Approximate values: calculated results with some random noise added.

For a system consisting of O in place of N at the interface of In0.25Ga0.75N on GaN(0001) (0.95×10¹⁴ per cm²), the approximate r2SCAN interfacial segregation energy relative to bulk GaN is about -0.44 eV.
Applied to B substituting for Si in plane 3 (site 4, 4 Si neighbors) at the a-Ti0.50Si0.50/Si interface, sample 14, approximate HSE06 (VASP, unrelaxed, k points: 2) gives the energy change on segregation from the bulk as -0.70 eV.
For a system consisting of the Te(Sb)–Zn(Ga) pair in zinc blende gallium(III) antimonide, the approximate HSE06 binding energy of the complex (neutral pair from neutral constituents, positive if bound) is about 1.12 eV.
Checked the approximate r²SCAN (Ansatz, unrelaxed) energy change on segregation from the bulk for B for Si in plane 2 (site 4, with 1 Ti and 4 Si as neighbours) at a contact of amorphous Ti0.33Si0.67 on Si, sample 1 and got about -0.52 eV.
This section concerns Mo migration by the vacancy mechanism in NiSi2 (Fm-3m, fluorite-type, on Ni's site, paired with a vacancy of Ni) (remark: In r2SCAN the search met a form with two or more host atoms on other elements' sites, 2.7 eV under the path's top; The r2SCAN search in 96 sites also met a path whose top is at only about 2.5 eV), whose energy of the highest saddle point for an impurity jump in approximate r2SCAN is about 3.27 eV.
Modelling Zn substituting for Ge or Si at the Si0.5Ge0.5/Si(111) heterointerface (incorporated dose: 1.95x10^14 at/cm2) (remark: the alloy is an ordered stand-in) with approximate r2SCAN, one finds that the partitioning energy (bulk Si0.5Ge0.5 minus bulk Si) is about -0.37 eV.
Q: What is the approximate r²SCAN+rVV10 with HSE06 band edges conduction band offset ΔEc (positive if lower in the bottom layer) for a MoTeS/PdS2 heterobilayer? A: 0.19 eV.
The approximate HSE06 binding energy of the complex (neutral pair from neutral constituents, positive if bound) for the O(C)–v(C) pair in 3C-carborundum is 2.18 eV.
For N in place of As at the interface of AlAs on GaAs(001) (1.56×10¹⁴ per cm²), approximate r2SCAN gives the interfacial segregation energy relative to bulk AlAs as 0.0 eV.
When v(Be) in wurtzite beryllium monoxide is treated with approximate PBE0, the (0/−) thermodynamic transition level above the valence band edge is 2.1 eV.
Q: What is the approximate r²SCAN+rVV10 with HSE06 band edges conduction band offset ΔEc (positive if lower in the bottom layer) for a MgCl2/Bi2Te2S heterobilayer? A: about 3.46 eV.
